Crystal	Symmetry	System	Functional	Remark	Result
diyttrium tritelluride (Y2Te3)	P-1	-	ML-r²SCAN+U	-	hole mass 0.50 m_e
Ho0.8Y0.2O0.91N0.39 on InP	-	-	ML-r²SCAN with hybrid band edges	a learned potential made the glass; this method failed a lab check; 4f levels left out	electron barrier 1.72 eV
Ti3Pb2O8	C2/m	F_O, growth conditions giving the lowest defect formation energy	ML-r²SCAN+rVV10 with HSE06 band edges	further charges may be stable	formation energy with Fermi level in mid gap -0.24 eV
scheelite-type HfGeO4(001) covered by Cd(0001)	-	-	ML-r²SCAN+rVV10 with HSE06 band edges	-	electron barrier 1.26 eV
a-Y0.95Al0.05O0.63N0.58	-	-	ML-r²SCAN+rVV10	a learned potential made the glass	Young's modulus 105 GPa
Hf2(SiN2)F6	I222	-	ML-r²SCANh	-	static dielectric constant 11.7
a-SiO2/PmO_x/a-HfO2 (10.9×10¹⁴ Pm atoms/cm² in the interlayer)	-	-	ML-r2SCAN	a learned potential made the glass; this method failed a lab check; the HfO2 is largely crystalline	threshold shift -0.546 V
Ca49W23Ni15Hf13 metallic glass	-	-	ML-r2SCAN	a learned potential made the glass	formation energy 0.23 eV/atom
P63/mmc BN(0001) on Pm-3m SrTiO3(110)	-	-	ML-r²SCAN+rVV10 with HSE06 band edges	-	valence offset (film less substrate) 0.79 eV
Ca-terminated orthorhombic perovskite-type CaZrO3(010) covered by Rh(111)	-	-	ML-r²SCAN+rVV10	this method failed a lab check	work of separation 1.33 J/m²
ordered Mg0.25Cd0.75O	R-3m	-	ML-HSE06	-	estimated band gap 1.68 eV
Os2BiHg6Ag9O18	C2	-	ML-r2SCAN	-	formation energy -0.50 eV/atom
PdIr14	P42/mnm	(101) surface	ML-r2SCAN	-	surface energy 2.73 J/m2
Ga5Sc3SiO14	I4_1/amd	-	ML-r²SCANh	-	static dielectric constant 15.7
SrCu3S3	R-3	(10-14) surface	ML-r2SCAN	-	surface energy 0.38 J/m2
amorphous Si71Al22La7 oxide	-	-	an ML model of a learned potential	-	density 2.58 g/cm³